Estimates for ideal, clean interfaces

We ran ML-predicted r2SCAN+rVV10 on monoclinic Pt3Si(10-1)/rhombohedral FeBO3(10-11) (remark: this method failed a lab check: work of separation) and found that its work of separation per unit area is 1.29 J/m^2. We ran ML-predicted r2SCAN+rVV10 on orthorhombic MoGe2(101)/cubic V3Ge(100) and found that its work of separation per unit area is 3.75 J/m^2. When I4/m Zr5Te4(110) on P-6m2 TaN(11-20) is calculated with ML-predicted r2SCAN+rVV10, the work of separation per unit area is 1.98 J/m^2. When Fm-3m Cu(111) on Pm-3m LaCd(110) is calculated with ML-predicted r2SCAN+rVV10, the work of separation per unit area is 2.47 J/m^2. We ran ML-predicted r2SCAN+rVV10 on cubic Rh(111)/rhombohedral CrGeTe3(0001) (remark: this method failed a lab check: work of separation) and found that its work of separation per unit area is 1.51 J/m^2. We ran ML-predicted r2SCAN+rVV10 on cubic Ti2C(100)/tetragonal TiAlN2(001) [rock salt (100)] and found that its work of separation per unit area is 4.94 J/m^2. When orthorhombic SrRuO3(010)/tetragonal Pt2Si(100) is calculated with ML-predicted r2SCAN+rVV10, the work of separation per unit area is 2.04 J/m^2. We ran ML-predicted r2SCAN+rVV10 on cubic LuPd(111)/rhombohedral RbDyS2(0001) (remark: this method failed a lab check: work of separation) and found that its work of separation per unit area is 0.4 J/m^2.